Rough figures, taken from calculations and perturbed at random.

System: Mn migration by the interstitial mechanism in Sc2O3 (Ia-3, bixbyite, charge +3, unpaired electrons: 4); functional: approximate r2SCAN; 3D migration energy barrier E_m: about 0.58 eV.
The approximate HSE06 data give the 3D migration energy barrier E_m for migration of the N_O–V_O pair in rhombohedral lanthanum aluminum oxide (1+ charge state) as about 1.0 eV.
Next is Sbᵢ migration in diamond-cubic germanium (1+ charge state), where approximate HSE06 puts the 3D migration energy barrier E_m at about 1.0 eV.
The approximate HSE06 result for the ΔE (substituting for Ga in bulk Al₀.₂₅Ga₀.₇₅As, relative to the main interface site) of substitutional Mg on the Al or Ga site at the Al₀.₂₅Ga₀.₇₅As/GaAs(001) heterointerface (1.56·10¹⁴ at./cm²) is about 0.03 eV.
For substitutional C on the As site at the In₀.₂₅Ga₀.₇₅As/GaAs(001) interface (1.56·10¹⁴ at./cm²), we find the approximate HSE06 energy for As-site substitution in the second GaAs atomic layer with respect to the main interfacial site to be about 0.12 eV.
Estimated binding energy of the complex (Fermi level at the host's own trapped hole's level, positive = bound) for the complex formed by La-site Si and La-site Sr in hexagonal lanthanum(III) oxide (P-3m1, #164) (remark: the host may rearrange around Si_La–Sr_La(+2); the host may rearrange around Sr_La(+1)) (approximate HSE06): 0.9 eV.
